Machine-learning estimates, not calculations

Q: What does ML-r²SCAN+rVV10 give for a WC-type MoP (10-10)/hexagonal MnTe (0001) junction (remark: this method failed a lab check: work of separation)?
A: The ideal work of separation (W_sep) is 0.59 J/m².